| formula | method | remark | result |
|---|---|---|---|
| interface of In0.1875Ga0.8125As0.125Sb0.875 with InP grown on AlAs0.6875P0.3125(001) | ML-HSE06 with spin–orbit coupling | this method failed a lab check | valence band step from InP to In0.1875Ga0.8125As0.125Sb0.875 1.4 eV |
| interface of CdSe with Zn0.375Cd0.5625Mg0.0625Se grown on ZnTe(001) | ML-HSE06 with spin–orbit coupling | this method failed a lab check | valence band step from Zn0.375Cd0.5625Mg0.0625Se to CdSe 0.0 eV |
| interface of InP0.625As0.375 with Al0.5Ga0.5As0.75P0.25 grown on InAs(001) | ML-HSE06 with spin–orbit coupling | this method failed a lab check | valence band step from Al0.5Ga0.5As0.75P0.25 to InAs0.375P0.625 -0.2 eV |
| In0.5Ga0.5As/In0.25Al0.75As0.875P0.125 on In0.375Ga0.625As(001) | ML-HSE06 with spin–orbit coupling | this method failed a lab check | valence band step from In0.25Al0.75As0.875P0.125 to In0.5Ga0.5As 0.4 eV |
| interface of InP with Al0.625Ga0.375As0.25Sb0.75 grown on InP(110) | ML-HSE06 with spin–orbit coupling | this method failed a lab check | valence band step from Al0.625Ga0.375As0.25Sb0.75 to InP -0.9 eV |
| interface of Mg0.875Hg0.125Se with AlSb grown on GaSb(001) | ML-HSE06 with spin–orbit coupling | this method failed a lab check | valence band step from AlSb to Hg0.125Mg0.875Se -1.7 eV |
| interface of AlAs with In0.4375Al0.5Ga0.0625P grown on GaP0.6875Sb0.3125(001) | ML-HSE06 with spin–orbit coupling | this method failed a lab check | valence band step from In0.4375Al0.5Ga0.0625P to AlAs 0.2 eV |
| Al0.25Ga0.75As0.4375P0.5625/Al0.5625Ga0.4375As on GaAs0.1875P0.8125(001) | ML-HSE06 with spin–orbit coupling | this method failed a lab check | valence band step from Al0.5625Ga0.4375As to Al0.25Ga0.75As0.4375P0.5625 -0.2 eV |